Formula & Space group & Functional & Compression modulus [GPa] \\
\hline
tetragonal La$_2$MnSb$_4$ & P$\bar{4}$m2 & ML-r2SCAN & 59 \\
rhombohedral Hf$_2$Pd$_3$Cu$_3$ & R32 & ML-r2SCAN & 164 \\
tetragonal Tl$_2$NiF$_4$ & I4/mmm & ML-r2SCAN+U & 49 \\
monoclinic Y$_2$NiSnSe$_3$S$_3$ & P2$_1$/m & ML-r2SCAN+rVV10 & 53 \\